Estimates, from a fitted model

For each compound: ML-estimated incompressibility [GPa]; ML-estimated formation enthalpy [eV/atom]; ML-estimated linear thermal expansion coefficient [10⁻⁶/K]; ML-estimated volume per atom [Å³]
Im-3 Cs(FeSb3)4 is 82 -0.13 15 23.6
Pm-3m BaNaF3 is 55 -3.7 27 15.60
Fe8Zr3Mn is 150 -0.20 11 14.07
CrTa11 is 201 0.01 7.2 17.74
CeV2ReO9 is 80 -2.5 7.8 13.72
Cs2O5 is 16.1 -0.8 38 22.8
K2NiTeAs2O10 is 59 -1.6 16 14.48
Y2B8O15 is 160 -3.0 7.3 9.21
Se2N is 13.9 0.46 30 22.8
Au0.5Pd0.5Te2 is 52 -0.18 13 25.7
GeZn is 66 0.01 17 18.66
Ga0.97Fe0.03N is 200 -0.71 3.8 11.46
CuMg(SiO3)2 is 110 -2.7 7.7 10.52
ZrY2 is 52 -0.06 9 29.4
Sr3Zn5 is 35.2 -0.22 22 25.7
SrTa2GeMoO10 is 100 -2.7 5.7 13.53
ZrCdAl is 105 -0.42 12 19.44
CuSbSeTe is 44.1 -0.20 15 25.6
Mo0.85Te0.15O2 is 54 -1.8 12 15.13
Fd-3m HfCd2 is 93 -0.13 14 20.7
potassium tetrahydridozincate is 16.4 -0.31 32 16.87
Tb3Ga5S12 is 63 -1.5 10 21.6
CaMnPd6 is 142 -0.43 13 16.06
ZnGa2C4N4 is 33.4 0.05 8 17.41